Machine-learning estimates for real and hypothetical materials (not calculations)

Within ML-r2SCAN+rVV10, the (111) face of tetragonal protactinium telluride (PaTe₂) (P4/nmm, no. 129) is found to have a surface energy of 0.62 J/m^2.